| compound | functional | remark | result |
|---|---|---|---|
| amorphous Si₀.₄Ca₀.₂₅Al₀.₁₈B₀.₁₇O₁.₅₈ | ML-r²SCAN with HSE06's shift | a learned potential made the glass; this method failed a lab check | estimated optical gap E_opt from Tauc extrapolation 6.69 eV |
| Fe(110) on Ta2Si(112) (CuAl2 structure) | ML-r²SCAN+rVV10 | this method failed a lab check | ideal work of separation 4.33 J/m² |